Read every value below as a machine-learned estimate of what the stated method would give, not as a calculation or measurement. Some random noise has been added.

ML-estimated DFT (r2SCAN) puts the bulk-to-interface transfer energy (dopant energy at the best interface site minus that in the semiconductor) for one Pt atom in an interstitial position at the interface between Ru2Si and Ge(110) (remark: an idealized interface) at -2.24 eV.
Evaluating the Eb (positive means attraction) for neutral pair from neutral constituents for La on Ge's site next to interstitial Pd in zinc-blende SiGe (F-43m, an ordered alloy) with ML-estimated hybrid DFT (HSE06) gives 2.6 eV.
ML-estimated hybrid DFT (HSE06) complex binding energy (positive = bound) for neutral pair from neutral constituents for the (F$_{i}$ + Ta$_{i}$) complex in rutile germanium oxide: 4.8 eV.
For the binding energy (positive if they attract) (between neutral defects) for Li in an interstitial position adjacent to a Co-for-Ge substitution (Li_i–Co_Ge) in α-quartz GeO2, the ML-estimated hybrid DFT (HSE06) value is about 4.7 eV.
ML-estimated hybrid DFT (HSE06) | a lanthanum–aluminum defect pair (La_Si–Al_i) in silicon-I | E_bind (neutral pair from neutral constituents, positive if bound) | 3.1 eV
Question: For one Cr atom in an interstitial position trapped by the Bi3V complex in Ge, what is the trap binding energy (last interstitial only, all species neutral, positive if trapped) in ML-estimated hybrid DFT (HSE06)? Answer: 1.7 eV.
Method: ML-estimated hybrid DFT (HSE06); property: pairing energy for neutral pair from neutral constituents (positive if bound); structure: the Li–As complex (Liᵢ–As(O)) in rutile germania; value: 1.43 eV.
